## amorphous As36Se48Te16
ML-r2SCAN with HSE06's shift results
remark: a learned potential made the glass; this method failed a lab check
estimated Tauc gap: 1.21 eV

## triclinic SrSb2F12 (P-1, triclinic), Cr incorporated on the Sb sublattice (Cr_{Sb})
ML-r2SCAN+rVV10 with HSE06 band edges results
remark: further charges may be stable
transition level above valence band (+1/0): 1.73 eV

## melt-quenched amorphous B0.31Si0.28Al0.24Ca0.17Ox
ML-r2SCAN+rVV10 results
remark: a learned potential made the glass
Young's modulus: 64 GPa

## monoclinic Gd2Te4O15 (P21/c, monoclinic)
ML-r2SCAN+U+rVV10 results
remark: without LO-TO splitting
top optical phonon: 846 cm⁻¹

## orthorhombic RbBi2Br7 (Cmmm, orthorhombic)
ML-r2SCAN+rVV10 results
mean electron mass: 0.33 electron masses

## monoclinic LaAsC (C2/m, monoclinic)
ML-r2SCAN results
shear modulus: 30.9 GPa

## amorphous S-Te-Zn (38 at.% Te and 13 at.% Zn, balance S)
ML-r2SCAN+rVV10 results
remark: a learned potential made the glass
density: 4.23 g/cm³

## InAs/GaAs0.875Sb0.125 on InP(001)
ML-HSE06 + spin-orbit coupling results
remark: this method failed a lab check
electron barrier from the first layer into the second: 0.35 eV

## tetragonal Sr2Ag4BiSb3 (P-4m2, tetragonal)
ML-HSE06 results
estimated band gap: 0.00 eV

## orthorhombic CsNa2TlTiO4 (Ima2, orthorhombic)
ML-r2SCAN+rVV10, quasi-harmonic to first order results
mean linear thermal expansion at 300 K by r2SCAN: 17.7 10⁻⁶/K

## cubic Ta2Ni2WRe3(321) (Pn-3m, cubic)
ML-r2SCAN results
surface energy: 3.07 J/m²

## rhombohedral Ba4Se3S (R-3m, rhombohedral)
ML-r2SCAN+rVV10 results
remark: without LO-TO splitting
top optical phonon: 193 cm⁻¹

## film of CoAl(110) on CaO(001)
ML-r2SCAN+rVV10 results
remark: this method failed a lab check
work of separation: 0.88 J/m²

## amorphous As52Te6Se42
ML-r2SCAN+D3 results
remark: a learned potential made the glass
formation energy: 0.03 eV/atom

## gadolinium gallium garnet (Gd3Ga5O12), Ga–Gd antisite pair, charge: 0
ML-r2SCAN results
energy to exchange two nearby atoms: 2.92 eV

## orthorhombic Hf3Zr5C2 (Ibam, orthorhombic)
ML-r2SCAN results
shear modulus: 60 GPa